AsGePZn (I212121), neutral missing As atom (v_As), arsenic chemical potential at its upper limit by ML-r2SCAN+rVV10 → E_form 2.34 eV
MnMo on amorphous Al2O3 with 2 O/nm² between them by ML-DFT-r2SCAN (remark: a learned potential made the glass; this method failed a lab check) → Φm,eff 4.28 eV
Cl2Cu2H14N4P8S2 (P21/c) by ML-r2SCAN+rVV10 → electron effective mass m* 2.77 m0
cubic V3Sn(100)/tetragonal AgGaSe2(110) by ML-r2SCAN+rVV10 with HSE06 band edges (remark: this method failed a lab check) → electron barrier height 0.17 eV
LaGa2/InP(001) by ML-r2SCAN with HSE06 band edges (remark: this method failed a lab check) → electron barrier height 0.08 eV
NbSe2–1L SnS2 interface by ML-r2SCAN+rVV10 → unrelaxed work of adhesion 0.24 J/m^2
Mo3Si/SiGe(001) by ML-r2SCAN with HSE06 band edges (remark: this method failed a lab check) → electron barrier height 0.67 eV
Co2Sc2Ta(123) surface (Immm) by ML-DFT-r2SCAN → workfunction 3.90 eV
Pt(111)–1L Bi2Te3 interface by ML-r2SCAN+rVV10 with HSE06 band edges (remark: this method failed a lab check) → electron barrier height -0.46 eV
GeIr3Sn2 (P21/c) by ML-DFT-r2SCAN → modulus of elasticity in shear 67 GPa
a-Ca0.67Mg0.26Pd0.07 by ML-DFT-r2SCAN (remark: a learned potential made the glass) → ΔEf -0.04 eV atom⁻¹
C4H3NaN2O4 (C2/c) by ML-r2SCAN+rVV10 → electron effective mass m* 6.6 m0